crystal & space group & case & functional & change in total magnetic moment [μ_B] \\
\hline
thorium cobalt carbide (ThCo$_{2}$C$_{2}$) & #139 & neutral C vacancy (V$_\text{C}$), C-rich & ML-DFT-r2SCAN & 0.04 \\
zirconium manganese silicide (ZrMnSi$_{2}$) & #55 & neutral Si vacancy (V$_\text{Si}$), Si-rich & ML-DFT-r2SCAN & 0.36 \\
calcium platinum fluoride (CaPtF$_{6}$) & #2 & neutral F vacancy (V$_\text{F}$), F-rich & ML-DFT-r2SCAN & 0.88 \\
La$_{2}$SnAgAs$_{2}$O$_{2}$ & #115 & neutral Ag vacancy (V$_\text{Ag}$), Ag-rich & ML-DFT-r2SCAN & 0.01 \\
hafnium titanium nitride (HfTiN$_{2}$) & #123 & neutral N vacancy (V$_\text{N}$), N-rich & ML-DFT-r2SCAN & 0.00 \\
Li$_{3}$Sr$_{2}$Sn$_{5}$ intermetallic & #72 & neutral Sr vacancy (V$_\text{Sr}$), Sr-rich & ML-DFT-r2SCAN & 0.00 \\
CuRaTi(PO$_{4}$)$_{3}$ & #161 & neutral O vacancy (V$_\text{O}$), O-rich & ML-DFT-r2SCAN & 0.00 \\
Cu4Nb14O23 & Cmmm & neutral Cu vacancy, Cu-rich & ML-DFT-r2SCAN & 0.16 \\